Surrogate-model predictions

Crystal & Space group & Case & Theory & Result \\
\hline
NiSi & Pnma & vacancy-assisted Sb on Ni sites (with V_Ni), orthorhombic & surrogate r2SCAN & rate-limiting migration barrier 2.5 eV \\
YF3 & Pnma & sulfur migration by the interstitial mechanism, orthorhombic, charge -2 & ML-HSE06 & migration barrier 1.11 eV \\
SiC & F-43m & Nb on the Si site paired with a Si vacancy, q = -1, 3C & estimated HSE06 & diffusion barrier 4.84 eV \\
Y3Al5O12 & Ia-3d & interstitial lutetium diffusion, garnet, charge +3 & surrogate HSE06 & activation energy for migration 1.42 eV \\
Ga2O3 & - & W on interstitial sites, q = 0, β-phase & ML-estimated r2SCAN & rate-limiting migration barrier 1.23 eV \\
anatase TiO2 & - & interstitial H atom in the -1 charge state & surrogate r2SCAN & migration enthalpy 0.74 eV \\
rhombohedral YOF & - & Na_Y bound to a nearest-neighbour Y vacancy in charge state -5 & surrogate r2SCAN & diffusion barrier 2.63 eV \\
ZrO2 & P21/c & Be on Zr moving with a neighbouring V_Zr in charge state -6, monoclinic & estimated r2SCAN & migration barrier 1.88 eV \\
SiO2 & P3221 & interstitial Ga atoms in the 0 charge state, α-quartz & ML-predicted r2SCAN & energy barrier for diffusion (excluding formation) 0.57 eV \\
zinc-blende ZnSe & - & diffusing Sb interstitials [+3] & ML-r2SCAN & kinetic barrier to long-range diffusion 1.12 eV \\
HfZrO4 & - & Cr_i^+2, ordered ferroelectric & surrogate HSE06 & migration barrier 2.44 eV \\
ZnS & - & Si(Zn) diffusing via V(Zn), q = 0, zinc-blende & ML-estimated HSE06 & migration enthalpy 2.13 eV \\